However they are worded, all statements below give machine-learned estimates of the named method's results, not calculations or measurements. Some random noise has been added.

The table lists the ML-predicted HSE06 complex binding energy (sum of the two neutral formation energies minus that of the neutral pair) for the 1NN complex of substitutional Se on the O site with interstitial Co in SnO2 (P42/mnm) as 0.7 eV.
Within the ML-predicted HSE06 approximation, the neutral-state binding energy for one Zn atom in place of a host Mo atom and an interstitial N atom in adjacent positions in the bulk 2H-MoS2 lattice takes the value 2.2 eV.
If ML-predicted HSE06 is used for one H atom in an interstitial position next to the Ru_i defect in In2O3, the resulting neutral-pair binding energy is 0.58 eV.
If ML-predicted HSE06 is used for the C_W substitutional defect and interstitial Zr side by side in WSe2 (P63/mmc) (remark: all defects neutral), the resulting defect-pair binding energy is 5.2 eV.
Property: defect-pair binding energy (all species neutral, positive for attraction); system: zinc-blende ZnS with substitutional Ba on the Zn site sitting right next to Ag at an interstitial site; ML-predicted HSE06 value: 0.51 eV.
Going by ML-predicted HSE06, the binding energy (cost of moving the two defects far apart, all species neutral) for Ru substituting for Al directly beside the Zr interstitial in AlAs (F-43m) should be about 1.89 eV.
This section concerns monolayer MoS2 containing one Te atom in place of a host S atom and substitutional C on the S site as nearest neighbours, whose pair stabilization energy (energy saved by combining two neutral defects into a neutral complex) in ML-predicted HSE06 is 0.38 eV.
Here the pairing energy (isolated neutral defects minus neutral pair, positive if bound) for the nearest-neighbour pair of H substituting for N and Cr substituting for Al in wurtzite AlN is given by ML-predicted HSE06 as about 0.49 eV.
The predicted binding energy (drop in energy from two distant neutral defects to one neutral pair) for Hf0.5Zr0.5O2 in hafnia's polar orthorhombic form, with Hf and Zr in alternate (001) planes in which the Zr vacancy has captured one S atom in an interstitial position, using ML-predicted HSE06, is 8.84 eV.
Result for In2O3 (Ia-3) with a single Fe interstitial sitting right next to interstitial Pd, ML-predicted HSE06 level, neutral-pair binding energy (positive when the pair is more stable than its separate neutral parts): 1.42 eV.
The ML-predicted HSE06 result for the complex binding energy (sum of the two neutral formation energies minus that of the neutral pair) of a defect pair in Si3N4 (P63/m) with Au at an interstitial site next to As substituting for N is 0.5 eV.
For a complex of a single F atom replacing N and a single Se atom replacing N at nearest-neighbour separation in bulk hexagonal BN (remark: all defects neutral), the pair binding energy at the ML-predicted HSE06 level of theory is 2.09 eV.
ML-predicted HSE06 puts the pair binding energy (energy of the isolated neutral defects minus that of the neutral pair) for the Cr_i defect directly beside an extra Hf atom between lattice sites in anatase TiO2 at 0.0 eV.
Based on ML-predicted HSE06, the binding energy (neutral pair relative to its separate neutral parts, positive if bound) for the P_O substitutional defect next to the Se-on-O substitution in Al2O3 (C2/m) is estimated at about -0.09 eV.
Note that the ML-predicted HSE06 pair binding energy for Ga2O3 with an interstitial B atom sitting right next to an extra H atom between lattice sites (remark: all defects neutral) is about 0.3 eV.
